Rough figures, taken from calculations and perturbed at random

h-BN [P63/mmc], Be on B's site next to Mg on B's site; approximate HSE (remark: Be_B–Mg_B(-2) has rearranged away from the named sites); binding energy for EF = Ev + Eg/2 (energy released on pairing) 0.3 eV
wurtzite GaN [P63mc], Al on Ga's site next to Mn on Ga's site; approximate HSE; (+/2+) double donor level below the conduction band 2.96 eV
ZnTe [F-43m], S migration by the interstitial mechanism, zinc-blende, charge -2; approximate r²SCAN; E_mig for 3D diffusion 0.73 eV
wurtzite AlN [P63mc], Y on Al's site next to interstitial N; approximate HSE; (-/0) acceptor level above the valence band 2.86 eV
4H-SiC [P63mc], nearest-neighbor Ge_Si–C_i pair; approximate HSE; (-/0) acceptor level above the valence band 2.64 eV
zircon-type HfSiO4, diffusion of interstitial C, -2 charge state; approximate r²SCAN; migration energy along [1 0 0] 0.76 eV
HfO2 [Pca21], Si on Hf's site next to Sr on Hf's site; approximate HSE; binding energy for (Si_Hf-Sr_Hf)^{2-} formed from Si_Hf^{0} + Sr_Hf^{2-} (energy released on pairing) 0.62 eV
HfZrO4 [Pc], nearest-neighbor N_O–V_O pair, ordered alloy; approximate HSE (remark: a level of N_O–v_O may be missing); binding energy for n-type limit, EF = Ec (energy released on pairing) -0.17 eV
monoclinic Ga2O3, nearest-neighbor Sn_Ga–V_Ga pair; approximate HSE (remark: Sn_Ga–v_Ga(+2) can rearrange into a lower defect; the host may rearrange around Sn_Ga–v_Ga(+2); Sn_Ga–v_Ga can rearrange into a lower defect); (0/2+) transition level above the valence band 1.94 eV
beta-Si3N4 [P63/m], nearest-neighbor Ge_Si–V_N pair; approximate HSE; binding energy for (Ge_Si-V_N)^{3-} formed from Ge_Si^{2-} + V_N^{-} (energy released on pairing) 1.22 eV
m-ZrO2, nearest-neighbor C_O–Ge_Zr pair; approximate HSE (remark: the host may rearrange around C_O–Ge_Zr(+6); C_O–Ge_Zr(+6) may not be converged); (4+/6+) transition level above the valence band 2.27 eV
bixbyite Sc2O3, diffusion of interstitial Pd, +2 charge state, unpaired electrons: 2; approximate HSE (remark: If the spin changes on the way, to 0 unpaired electrons, the barrier in r2SCAN could be as low as 1.37 eV; If the spin changes on the way, to 0 unpaired electrons, the barrier in HSE06 could be as low as 1.28 eV); E_mig for 3D diffusion 2.24 eV
A-type La2O3, C_La; approximate HSE (remark: a lower state of C_La(+2) may be missing; C_La can rearrange into a lower defect); (+/2+) double donor level above the valence band 0.63 eV
rutile SnO2 [P42/mnm], nearest-neighbor Ga_Sn–Sb_Sn pair; approximate HSE; binding energy for n-type limit, EF = Ec (energy released on pairing) 0.22 eV
α-Al2O3 [R-3c], nearest-neighbor C_O–Hf_Al pair; approximate HSE; (0/+) donor level above the valence band 2.85 eV
α-quartz SiO2, diffusion of interstitial Hf, +2 charge state; approximate HSE (remark: The lowest form's or the saddle's largest moves, in the smaller cell and then in HSE06, add up to over 0.8 Å, so HSE06's value is less sure; At the highest saddle the closed shell isn't the lowest electronic state); migration energy along [0 0 1] 1.28 eV